Machine-learning estimates, not calculations

Compound  Space group  System  Theory  Remark  Result
ZB GaAs  -  first-neighbour pair formed by substitutional B on the Ga site and P on the Ga sublattice  estimated HSE06  shallow levels aren't counted  +2/+1 thermodynamic level (from VBM) 0.76 eV
h-BN  P63/mmc  complex of a vacancy left by a missing N atom and one Ni atom in place of a host B atom at nearest-neighbour separation  estimated HSE06  shallow levels aren't counted  E(+1/0) − E_VBM 0.85 eV
hafnon, HfSiO4  -  Sn on Hf's site next to Zn on Si's site  ML-HSE06  shallow levels aren't counted  transition level above valence band (0/-1) 1.3 eV
rutile GeO2  P42/mnm  C on O's site next to Cu on Ge's site  ML-HSE06  shallow levels aren't counted  thermodynamic +3/+2 level above the valence band 1.5 eV
monoclinic HfO2  P21/c  La_Hf-Hf_i pair  ML-predicted HSE06  shallow levels aren't counted  ε(+2/+1) above the valence band maximum 3.98 eV
beta-Si3N4  P63/m  Mn replacing a Si atom paired with a Ta atom occupying a Si site  ML-estimated HSE06  shallow levels aren't counted  E(0/-1) − E_VBM 2.65 eV
antiferrodistortive SrTiO3  -  Al in place of one Sr atom paired with substitutional As on the O sublattice  ML-HSE06  shallow levels aren't counted  transition level above valence band (+2/0) 2.04 eV
anatase TiO2  I41/amd  nearest-neighbour pair of Cl substituting for O and W occupying one Ti site  surrogate HSE06  shallow levels aren't counted  transition level above valence band (+3/+2) 3.09 eV
α-Al2O3  -  Be on Al's site next to interstitial H  surrogate HSE06  shallow levels aren't counted  +2/+1 thermodynamic level (from VBM) 0.52 eV
bixbyite Sc2O3  -  nearest-neighbor pair of Y on the Sc site and a W_Sc substitution  ML-estimated HSE06  shallow levels aren't counted  E(-2/-3) − E_VBM 5.69 eV
wurtzite GaN  P63mc  nearest-neighbour configuration of a single La atom replacing Ga and Ta on the Ga sublattice  estimated HSE06  shallow levels aren't counted  transition level above valence band (+1/0) 2.97 eV
diamond  -  C_i-Co_i complex  ML-estimated HSE06  shallow levels aren't counted  0/-1 ionization level above the VBM 3.57 eV